In place of calculations or measurements, all entries below give a machine-learned model's estimate of what the named method would yield. Some random noise has been added.

For a complex of La on the Ge sublattice and a single Ni atom replacing Ge at nearest-neighbour separation in SiGe (remark: all defects neutral), the binding energy expected from ML-estimated HSE06 is 1.61 eV.
With ML-estimated r2SCAN+rVV10, the relaxed work of separation for Au(111) on Ti-ended TiB2(0001) (aluminium diboride structure) with 9.0e14 atoms/cm² of Si where the two meet (remark: this method has passed no lab check, and failed one on pairs that react) is 2.9 J/m2.
For the In(101)/Sr-ended cubic perovskite-type SrVO3(001) junction incorporating a sheet density of 2.7e14 Ti atoms per cm² (remark: not checked against measurements), ML-estimated r2SCAN gives the separation energy per unit area (after relaxation, impurity kept on the side that minimizes the energy) as 0.9 J/m2.
Note on the Au(111)-on-rock salt-type BaO(001) interface carrying 3.8e14 Cl atoms per square centimetre (remark: not checked against measurements): relaxed work of separation (cost per unit area of detaching the film, with the impurity on the more favourable face) with ML-estimated r2SCAN is 0.2 J/m2.
